Rough figures, taken from calculations and perturbed at random

approximate HSE gives the O$_{\mathrm{i}}$-H$_{\mathrm{i}}$ associate in orthorhombic hafnium oxide (space group Pca2$_1$) an association energy for H$_{\mathrm{i}}^{+1}$ + O$_{\mathrm{i}}^{0}$ -> (H$_{\mathrm{i}}$–O$_{\mathrm{i}}$)$^{+1}$ (energy released on pairing) of -0.09 eV. approximate HSE gives the In$_{\mathrm{Si}}$-Ga$_{\mathrm{Si}}$ associate in silicon an association energy for Ga$_{\mathrm{Si}}^{-1}$ + In$_{\mathrm{Si}}^{0}$ -> (Ga$_{\mathrm{Si}}$–In$_{\mathrm{Si}}$)$^{-1}$ (energy released on pairing) of 0.63 eV. approximate HSE predicts that the Mg$_{\mathrm{Ga}}$-Al$_{\mathrm{Ga}}$ associate in gallium nitride has an association energy for Al$_{\mathrm{Ga}}^{0}$ + Mg$_{\mathrm{Ga}}^{-1}$ -> (Al$_{\mathrm{Ga}}$–Mg$_{\mathrm{Ga}}$)$^{-1}$ (energy released on pairing) of -0.29 eV. approximate HSE gives the Ge$_{\mathrm{Al}}$-Ge$_{\mathrm{Al}}$ associate in alpha-alumina (space group R$\bar{3}$c) an association energy for Ge$_{\mathrm{Al}}^{+1}$ + Ge$_{\mathrm{Al}}^{+1}$ -> (Ge$_{\mathrm{Al}}$–Ge$_{\mathrm{Al}}$)$^{+2}$ (energy released on pairing) of -0.02 eV. approximate HSE gives Cl on C's site next to vanadium (V, which isn't a vacancy) on Si's site in 4H-SiC (space group P63mc) an association energy for p-type limit, E$_F$ = E$_v$ (energy released on pairing) of 0.07 eV. approximate HSE predicts that Al on Ga's site next to interstitial H in InGaZnO4 (space group P2/m) (an ordered alloy) has an association energy for neutral pair from neutral constituents (energy released on pairing) of -0.28 eV.